Neural-network predictions for known or invented materials.

When F incorporated on the S sublattice (F_S) in P₂TeS₆ (R3, No. 146) is calculated with ML-DFT-HSE06 (remark: further charges may be stable), the transition level above valence band (+1/0) is 1.07 eV.
When Pm incorporated on the Na sublattice (Pm_Na) in Rb₂Na₂CeO₄ (C2/m, No. 12) is calculated with ML-r2SCAN with HSE06 band edges (remark: further charges may be stable; 4f levels left out), the transition level above valence band (+1/0) is 3.39 eV.
We ran ML-r2SCAN with HSE06 band edges on Mg incorporated on the Cu sublattice (Mg_Cu) in Cu₂CdGeTe₂S₂ (C2, No. 5) (remark: further charges may be stable) and found that its transition level above valence band (+1/0) is 1.03 eV.
We ran ML-DFT-HSE06 on F on Se's site in CsLa3In2Se6 (P-1) (remark: further charges may be stable) and found that its transition level above valence band (+1/0) is 1.72 eV.